Output of a DFT surrogate for real and hypothetical materials (not first-principles results).

1. ML α-In2Se3 (octahedral In down) contacted by Ga(010): ML-r2SCAN+rVV10 unrelaxed separation energy per unit area 1.82 J/m2
2. ML ZrSe2 contacted by 1T-TaSe2: ML-r2SCAN+rVV10 unrelaxed separation energy per unit area 0.27 J/m2
3. monolayer Bi2Se3 on Y(10-10): ML-r2SCAN+rVV10 unrelaxed separation energy per unit area 5.86 J/m2
4. monolayer BiOI on Cd(10-10): ML-r2SCAN+rVV10 unrelaxed separation energy per unit area 0.30 J/m2
5. monolayer ZrS3 on Ag(100): ML-r2SCAN+rVV10 unrelaxed separation energy per unit area 0.77 J/m2
6. ML MoSi2N4 contacted by Al(111): ML-r2SCAN+rVV10 unrelaxed separation energy per unit area 0.32 J/m2
7. ML HfSe2 contacted by PtTe2: ML-r2SCAN+rVV10 unrelaxed separation energy per unit area 0.26 J/m2
8. ML GaS contacted by Re(10-10): ML-r2SCAN+rVV10 unrelaxed separation energy per unit area 1.67 J/m2
9. ML GaS contacted by Sn(101): ML-r2SCAN+rVV10 unrelaxed separation energy per unit area 0.27 J/m2
10. ML PbI2 contacted by Ti(11-20): ML-r2SCAN+rVV10 unrelaxed separation energy per unit area 3.18 J/m2
11. monolayer WS2 on VN(100): ML-r2SCAN+rVV10 unrelaxed separation energy per unit area 0.57 J/m2
12. ML BiOI contacted by Os(0001): ML-r2SCAN+rVV10 unrelaxed separation energy per unit area 0.67 J/m2
13. ML Bi2Se3 contacted by NiAl(110): ML-r2SCAN+rVV10 unrelaxed separation energy per unit area 1.56 J/m2
14. monolayer WSi2N4 on TiC(100): ML-r2SCAN+rVV10 unrelaxed separation energy per unit area 0.40 J/m2
15. monolayer GaS on Tl(0001): ML-r2SCAN+rVV10 unrelaxed separation energy per unit area 0.32 J/m2
16. ML ZrS2 contacted by VS2: ML-r2SCAN+rVV10 unrelaxed separation energy per unit area 0.25 J/m2
17. ML MoSi2N4 contacted by Rh(111): ML-r2SCAN+rVV10 unrelaxed separation energy per unit area 0.55 J/m2
18. ML PbI2 contacted by VN(100): ML-r2SCAN+rVV10 unrelaxed separation energy per unit area 0.29 J/m2
19. ML SnSe2 contacted by RuO2(110): ML-r2SCAN+rVV10 unrelaxed separation energy per unit area 0.38 J/m2
20. ML MoSSe (Se side down) contacted by HfSiS: ML-r2SCAN+rVV10 unrelaxed separation energy per unit area 0.30 J/m2
21. monolayer GaS on PdTe2: ML-r2SCAN+rVV10 unrelaxed separation energy per unit area 0.22 J/m2
22. ML α-In2Se3 (octahedral In down) contacted by Co(10-10): ML-r2SCAN+rVV10 unrelaxed separation energy per unit area 3.11 J/m2
23. ML MoS2 contacted by Cu(111): ML-r2SCAN+rVV10 unrelaxed separation energy per unit area 1.00 J/m2
24. ML PdSe2 contacted by Al(110): ML-r2SCAN+rVV10 unrelaxed separation energy per unit area 1.99 J/m2